Estimated by a model fitted to DFT

ML-HSE06 gives the Ni-La pair (Ni(i)–La(Hf)) in HfO2 (hafnium(IV) oxide) (space group Pca21) (remark: shallow levels aren't counted) a triple donor level (3+/2+) above Ev of 1.11 eV.
surrogate HSE06 gives the Ti-C pair (Ti(Si)–C(Si)) in 4H-carborundum an E_bind for C(Si)^{×} + Ti(Si)′ ⇌ (C(Si)–Ti(Si))′ (positive if bound) of 0.26 eV.